Surrogate-model predictions

wurtzite GaN (space group P63mc), Cl on N's site next to interstitial Li by ML-predicted HSE -> association energy (energy released on pairing) for neutral pair from neutral constituents 0.22 eV
alpha-aluminum(III) oxide (space group #167), Sn_Al–Be_Al pair by estimated HSE (remark: shallow levels aren't counted) -> charge-state transition level (2+/+) under the CBM 7.63 eV